Within ML-DFT (r2SCAN), TiV2Ni [Ama2] is found to have a single-crystal elastic constant C44 of 78.9 GPa.

Within ML-r²SCAN+rVV10, Ba2P2Se6 [P21/c] is found to have a single-crystal elastic constant C44 of 15.7 GPa.

Within ML-DFT (r2SCAN), tetragonal Ca4CuZn5 [P4/mmm, tetragonal] is found to have a single-crystal elastic constant C44 of 31.4 GPa.

tetragonal SrGa4Co4Ni2 [P4/mmm, tetragonal] was studied in ML-DFT (r2SCAN), where its single-crystal elastic constant C44 equals 65.2 GPa.

Within ML-DFT (r2SCAN), cubic Ca2AlSbTe6 [Fm-3m, cubic] is found to have a single-crystal elastic constant C44 of 13.2 GPa.

Within ML-DFT (r2SCAN), hexagonal Sc10Al3Te3 [P-62m, hexagonal] is found to have a single-crystal elastic constant C44 of 47.0 GPa.

Within ML-DFT (r2SCAN), tetragonal Sc2Ni2Rh4C [I4/mmm, tetragonal] is found to have a single-crystal elastic constant C44 of 90.5 GPa.

EuTl3 [Pm-3m] was studied in ML-DFT (r2SCAN), where its single-crystal elastic constant C44 equals 20.8 GPa.

Within ML-r²SCAN+rVV10 and r²SCAN, orthorhombic BeV2Bi2P2O14 [Cmc21, orthorhombic] is found to have a single-crystal elastic constant C44 of 43.0 GPa.

Within ML-DFT (r2SCAN), rhombohedral ZrTaZnCo3N [R-3m, rhombohedral] is found to have a single-crystal elastic constant C44 of 64.7 GPa.

Within ML-r²SCAN+rVV10, cubic LiMg6GaTe8 [F-43m, cubic] is found to have a single-crystal elastic constant C44 of 16.9 GPa.

Within ML-DFT (r2SCAN), orthorhombic La3PtPd2 [Cmmm, orthorhombic] is found to have a single-crystal elastic constant C44 of 15.4 GPa.

Within ML-DFT (r2SCAN), trigonal Mg2In2SnGe [P3m1, trigonal] is found to have a single-crystal elastic constant C44 of 14.5 GPa.

monoclinic neodymium aluminium borate [C2/c, monoclinic] was studied in ML-DFT (r2SCAN), where its single-crystal elastic constant C44 equals 75.8 GPa.

tetragonal Y2Al4In9Ni3Ag14 [P4/mmm, tetragonal] was studied in ML-DFT (r2SCAN), where its single-crystal elastic constant C44 equals 35.1 GPa.

tetragonal CaZnPF [P4/nmm, tetragonal] was studied in ML-DFT (r2SCAN), where its single-crystal elastic constant C44 equals 35.5 GPa.

TmIrPMo [P4/nmm] was studied in ML-DFT (r2SCAN), where its single-crystal elastic constant C44 equals 78.4 GPa.

Within ML-DFT (r2SCAN), La4MgMn5 [P4/mmm] is found to have a single-crystal elastic constant C44 of 28.2 GPa.

Within ML-DFT (r2SCAN), monoclinic La2Ir2Ga [C2/c, monoclinic] is found to have a single-crystal elastic constant C44 of 23.9 GPa.

cubic Cs3AsSe3 [P213, cubic] was studied in ML-r²SCAN+rVV10, where its single-crystal elastic constant C44 equals 4.7 GPa.

Within ML-DFT (r2SCAN), Sc3PtIr4 [R-3m] is found to have a single-crystal elastic constant C44 of 85.1 GPa.

trigonal Mg2Al2Se4S [P-3m1, trigonal] was studied in ML-DFT (r2SCAN), where its single-crystal elastic constant C44 equals 14.7 GPa.

orthorhombic SrTa8N14 [Cmcm, orthorhombic] was studied in ML-DFT (r2SCAN), where its single-crystal elastic constant C44 equals 74.3 GPa.

Within ML-DFT (r2SCAN), orthorhombic ordered Ba0.5Sr0.5In [Pmm2, orthorhombic] is found to have a single-crystal elastic constant C44 of 20.3 GPa.